crystal	space group	case	functional	remark	result
amorphous SiO2/HfO2 with a mixed-oxide dipole layer (75% Sm, 25% Al)	-	-	ML-DFT (r2SCAN)	a learned potential made the glass; this method failed a lab check; the HfO2 is largely crystalline	threshold-voltage change (ΔV_TH) -0.389 V
(001)-oriented CsNbO8P2 surface	C2/m	from the bulk band edges	ML-DFT (r2SCAN)	-	ionization potential 5.69 eV
CdMg2S4Zn	Pmm2	-	ML-hybrid DFT (HSE06)	-	estimated electronic band gap 3.41 eV
Ni(111) deposited on AlN(10−10)	-	-	ML-r2SCAN+rVV10 with HSE06 band edges	-	n-type barrier height 3.22 eV
C12H8CuN4S2	C2/c	-	ML-r2SCAN+rVV10	-	electron effective mass 21.0 m₀
ZnBe4S5	P21	Zn vacancy	ML-r2SCAN with HSE06 band edges	further charges may be stable	charge-state transition level (0/-1) referenced to the VBM 1.03 eV
PtPb4 in contact with AlGaN2(10-10)	-	-	ML-r2SCAN with HSE06 band edges	this method failed a lab check	n-type barrier height 2.12 eV
monoclinic HfTe3(001)/hexagonal Pr(0001)	-	-	ML-r2SCAN+rVV10	this method failed a lab check	ideal work of separation (W_sep) 2.09 J m⁻²
cubic indium nitride	-	In-on-N antisite defect	ML-r2SCAN with HSE06 band edges	further charges may be stable	charge-state transition level (0/-1) referenced to the VBM 0.95 eV
Rh(111) deposited on baddeleyite-structured ZrO2(001)	-	-	ML-r2SCAN+rVV10 with HSE06 band edges	-	n-type barrier height 1.75 eV
GaH2Rb	Pnma	-	ML-DFT (r2SCAN)	-	estimated electronic band gap 1.71 eV
amorphous Hf25.8Al10.5O56N7.6	-	-	ML-r2SCAN+rVV10	a learned potential made the glass	formation energy -3.33 eV per atom